Estimated by a model fitted to DFT

With ML-r2SCAN+rVV10, we obtain for orthorhombic Ti9Se2 (010) on a TiSi2 (010) [Cmcm] substrate an interface separation energy of 3.03 J m-2.
Calculations on cubic Nb3Au (110) on an orthorhombic Pd2B (101) substrate with ML-r2SCAN+rVV10 yield an interface separation energy of 4.09 J m-2.
With ML-r2SCAN+rVV10, we obtain for Pm-3m PrMg(100) on Pm-3m BaMoO3(110) an interface separation energy of 2.43 J m-2.
With ML-r2SCAN+rVV10, we obtain for orthorhombic ZrGe (001) on an orthorhombic La3TaO7 (110) substrate (remark: this method failed a lab check: work of separation) an interface separation energy of 2.09 J m-2.